Estimated by a model fitted to DFT

According to ML-r2SCAN, W migration by the interstitial mechanism in Ge (Fd-3m) (diamond-cubic, charge +2) has a migration barrier of 1.07 eV.
At the surrogate r2SCAN level, the S–vacancy pair moving on the Co sublattice in fluorite-type cobalt disilicide (Fm3̄m) shows a migration barrier of 3.04 eV.
According to ML-predicted r2SCAN, S migration by the interstitial mechanism in LaAlO3 (R-3c) (rhombohedral, charge -2) has a migration barrier of 1.46 eV.
At the ML-predicted HSE06 level, migration of the Re interstitial in CdTe (cadmium telluride) (doubly positive) shows a migration barrier of 0.96 eV.
At the surrogate r2SCAN level, migration of the Cu interstitial in ZnO (zinc(II) oxide) (doubly positive) shows a migration barrier of 0.6 eV.
According to surrogate r2SCAN, the Sb–vacancy pair moving on the Ti sublattice in anatase titania (I4₁/amd) (triply negative) has a migration barrier of 2.65 eV.
At the ML-predicted HSE06 level, migration of the Au interstitial in Si (silicon) (singly negative) shows a migration barrier of 0.73 eV.
At the surrogate r2SCAN level, Sn migration by the interstitial mechanism in YOF (R-3m) (rhombohedral, charge 0) shows a migration barrier of 1.49 eV.
According to ML-estimated HSE06, W migration by the vacancy mechanism in Al2O3 (R-3c) (corundum, on Al's site, paired with a vacancy of Al, charge -2) has a migration barrier of 2.96 eV.
At the ML-estimated HSE06 level, Hf migration by the vacancy mechanism in ZnS (F-43m) (zinc-blende, on Zn's site, paired with a vacancy of Zn, charge -2) shows a migration barrier of 1.75 eV.
According to estimated r2SCAN, migration of the Ta interstitial in wurtzite beryllia (P6₃mc) (net charge +5) has a migration barrier of 3.39 eV.
According to estimated r2SCAN, the Se–vacancy pair moving on the O sublattice in garnet Y₃Al₅O₁₂ (Ia3̄d) (doubly positive) has a migration barrier of 2.15 eV.